Surrogate-model predictions (not first-principles results):

With ML-r2SCAN+rVV10 with HSE06 band edges, we obtain for an Ir(110) contact to monolayer PbI2 (remark: this method failed a lab check) a Schottky barrier Φ_n of 0.57 eV.

With ML-r2SCAN, we obtain for NaAgHg6O12 in P-6m2 a bulk modulus B_0 of 72 GPa.

With ML-r2SCAN, we obtain for ScTa2Co8Si2Ge6 in R3m a shear modulus of 98 GPa.

With ML-r2SCAN+rVV10, we obtain for Ibam Ba2ZnBi2(110) on Pn-3m SiC2N4(111) (remark: this method failed a lab check) a work of interfacial separation of 1.08 J m-2.

Calculations on the Sr0.5Pb0.5Hf0.25Sn0.75O3–NaSbO3 heterointerface grown on K0.5Ag0.5Nb0.75Sb0.25O3(001) with an ML model of a dielectric-dependent hybrid+SOC (remark: this method failed a lab check) yield a conduction band offset ΔE_c (positive if lower in Sr0.5Pb0.5Hf0.25Sn0.75O3) of -2.49 eV.

Calculations on a ZrTe2 contact to monolayer SnSe with ML-r2SCAN+rVV10 yield an ideal work of separation (unrelaxed) of 0.34 J m-2.

With ML-r2SCAN, we obtain for the (001) surface of Fe2Pt5Ge in Pbam an E_vac − E_F of 4.91 eV.

Calculations on the (0001) surface of Y2Mg3Cu intermetallic in R-3m with an ML model of the study of adsorption in HSE06 (starting from r2SCAN's structures) yield a HSE06 adsorption energy of CO of -1.97 eV.

Calculations on AlSc in contact with a-ZrO2 with ML-r2SCAN (remark: a learned potential made the glass) yield a work of separation W_sep without relaxation of 3.66 J m-2.

Calculations on amorphous Ti–Sn–Mg (59 at.% Ti, 37 at.% Sn and 4 at.% Mg) with ML-r2SCAN+rVV10 (remark: a learned potential made the glass) yield a mass density ρ_m of 5.80 g/cc.

Calculations on Sc6Fe2Cu intermetallic in Immm with ML-r2SCAN yield an estimated VBM–CBM gap of 0.00 eV.

With ML-r2SCAN+rVV10 with HSE06 band edges, we obtain for tetragonal LaOF(100)/tetragonal BaCu2O2(001) a valence band offset ΔE_v (positive if lower in BaCu2O2) of -1.84 eV.

With ML-r2SCAN+rVV10 with HSE06 band edges, we obtain for Al(001) bonded to C(111) (diamond type) a Schottky barrier Φ_n of 3.97 eV.

With ML-r2SCAN+rVV10, we obtain for the (100) surface of Zr2Sb2H in P-4m2 a surface energy per unit area of 1.17 J m-2.

With an ML model of a dielectric-dependent hybrid+SOC, we obtain for the CaSn0.25Ti0.75O3–K0.5Na0.5TaO3 heterointerface grown on LaScO3(001) (remark: this method failed a lab check) a valence band offset ΔE_v (positive if lower in K0.5Na0.5TaO3) of -0.05 eV.

Calculations on SrIn2Se4 in Fd-3m with ML-r2SCAN yield a high-frequency dielectric constant of 6.53.

Calculations on interstitial O in MnAuO3 in P21/m (in the growth that favours it most) with ML-r2SCAN with HSE06 band edges (remark: further charges may be stable) yield a formation energy with the Fermi level at midgap of 1.88 eV.

With ML-vdW-DF3-opt2, we obtain for NbTeSe4 in Cmc21 a formation energy from the elements of -0.43 eV per atom.

Calculations on the (10-11) surface of thallium aluminum telluride (Tl3AlTe6) in R-3 (from the bulk band edges) with ML-HSE06 yield a valence band maximum below the vacuum level of 5.01 eV.

With ML-PBEsol+SOC, we obtain for TaV4W5 intermetallic in P4/mmm an intrinsic resistivity at 300 K of 9.4 μΩ-cm.

Calculations on barium rhodium phosphide (Ba6Rh2P) in C2/m with ML-r2SCAN+rVV10 yield a formation energy from the elements of -0.45 eV per atom.

Calculations on a Se self-interstitial in Ba3GeSe in Pnma (optimal growth conditions for forming the defect) with ML-r2SCAN+rVV10 with HSE06 band edges (remark: further charges may be stable) yield a formation energy with the Fermi level at midgap of 1.33 eV.

Calculations on LaNiGa2Ti2 in Cmcm with ML-r2SCAN yield an estimated VBM–CBM gap of 0.00 eV.

Calculations on Ba2Ca4Sb3N9 in R3c with ML-r2SCAN yield a shear modulus of 39.2 GPa.